Estimates, from a fitted model

For each compound: ML-estimated direct gap [eV]; ML-estimated thermal conductivity λ [W/(m K)]
Sc2Al3Ga3P8 is 1.99, 6.0
Ag$_2$HgGeSe$_4$ is 0.86, 0.433
Ba2NbGaO6 is 4.54, 3.63
In$_2$Co$_2$S$_5$ is 1.28, 2.85
TlCoS$_3$ is 1.37, 1.80
Al$_{2.8}$Ga$_{1.2}$Bi$_2$O$_9$ is 3.93, 3.46
WOBr4 is 1.76, 1.00
TiGa$_2$SnO$_7$ is 4.76, 4.06